1. crystalline TiZrN2–a-HfSiO4 interface, with 7 O/nm² at the interface: ML-r²SCAN (remark: a learned potential made the glass; this method failed a lab check) effective work function 5.15 eV
2. CuAl2Sn2P5 [No. 143]: ML-r²SCAN+rVV10 hole mass 0.56 m_e
3. ZrAs2O7 [No. 4]: ML-r²SCAN hole mass 8.1 m_e
4. BaSr5SnRu7 [No. 99]: ML-r²SCAN plasma frequency 2.30 eV
5. melt-quenched amorphous Y0.41Si0.3Al0.29O1.414N0.157: ML-r²SCAN (remark: a learned potential made the glass) estimated gap with tail states 3.85 eV
6. MoZnSeO6 (2L): ML-r²SCAN+rVV10 (remark: this method failed a lab check) work of separation 0.497 J/m²
7. GaVO4 [No. 2]: ML-r²SCAN electronic permittivity 3.97
8. Sr6Ag5Zn [P2/m]: ML-r²SCAN estimated band gap 0.00 eV
9. melt-quenched amorphous 92.8SiO2–3.1Ta2O5–4.1TiO2 (mol%): an ML model of a learned potential density 2.48 g/cm³
10. Au impurity in Ni at T = 550 K: ML-r²SCAN free energy of segregation to grain boundaries -0.61 eV
11. bilayer ZrSeTe: ML-r²SCAN+rVV10 (remark: this method failed a lab check) work of separation 0.300 J/m²
12. Sr4Hf3SnO12 [No. 2], O vacancy defect, in the growth that favours it most: ML-r²SCAN with HSE06 band edges (remark: further charges may be stable) formation energy with Fermi level in mid gap 1.81 eV